Surrogate-model predictions

{"formula": "cubic CoGa (110) grown on cubic ScRh3 (111)", "xc": "ML-estimated r2SCAN+rVV10", "work of separation [J/m²]": 3.65}